1. CaReF6 (C2/m): ML-r²SCAN valence band DOS mass 19.1 mₑ
2. Na3LiGa2Co2O8 (P-1): ML-r2SCAN+U valence band DOS mass 9.9 mₑ
3. Pr4Nb3Fe3Se10O26 (Cmce): ML-r²SCAN valence band DOS mass 7.6 mₑ
4. Tl3YS3 (P2_1/m): ML-r2SCAN+rVV10 valence band DOS mass 0.66 mₑ